Crystal & Space group & Case & Functional & Remark & Result \\
\hline
TlTaO4 & P2/c & Ta vacancy & ML-r2SCAN with HSE06 band edges & further charges may be stable & transition level above valence band (0/-1) 1.84 eV \\
Pd2Bi & C2/m, no. 12 & - & ML-r2SCAN+rVV10 & - & plasma frequency 4.87 eV \\
C13H14Br2Zn & C2/c, no. 15 & - & ML-r2SCAN+rVV10 & - & electron effective mass 3.3 m_e \\
Ru12Pb4S7O21 & Cmm2 & F on O's site, in the growth that favours it most & ML-r2SCAN with HSE06 band edges & further charges may be stable & formation energy with Fermi level in mid gap 0.75 eV \\
SrCaNBr & R3m & temperature: 300 & ML-r2SCAN meta-GGA & - & mean lattice thermal conductivity with one isotope of each element at 300 K by the Boltzmann equation in r2SCAN 4.2 W/(m K) \\
MoO3(100)/Tm2O2S(0001) interface & - & - & ML-r2SCAN+rVV10 & this method failed a lab check & work of separation 0.42 J/m² \\
Mg5CoO6 & C2/m, no. 12 & - & ML-r2SCAN+U & - & predicted band gap 3.46 eV \\
Lu3TlHg2O7 & P21/m, no. 11 & - & ML-r2SCAN meta-GGA & - & electron effective mass 0.96 m_e \\
single-layer BiOCl supported on Ir(100) & - & - & ML-r2SCAN+rVV10 & - & unrelaxed work of separation 0.69 J/m² \\
Tl4Te2I7Br(0001) slab & P-3, no. 147 & - & ML-r2SCAN meta-GGA & - & surface energy 0.07 J/m2 \\
Ra2PdV2O8 & C2/m & - & ML-r2SCAN meta-GGA & - & hole mass 6.6 m_e \\
Ca3Cu3P3N2O & Pm, no. 6 & - & ML-GGA-PBEsol & - & shear modulus 51 GPa \\
BaGa4O7 & C2/c, no. 15 & - & ML-r2SCAN meta-GGA & - & formation energy -2.30 eV/atom \\
hexagonal ZnS(10-10) [4H polytype]/Ba3W2O9(11-23) interface & - & - & ML-r2SCAN+rVV10 with HSE06 band edges & - & valence offset (film less substrate) 1.86 eV \\
amorphous Hf0.6Ga0.4O1.8/InP insulator-semiconductor interface & - & - & ML-r2SCAN with hybrid band edges & a learned potential made the glass; this method failed a lab check & electron barrier 2.10 eV \\
Ir(111) on V2C(111) (ζ-Fe2N structure) & - & - & ML-r2SCAN+rVV10 & this method failed a lab check & work of separation 4.52 J/m² \\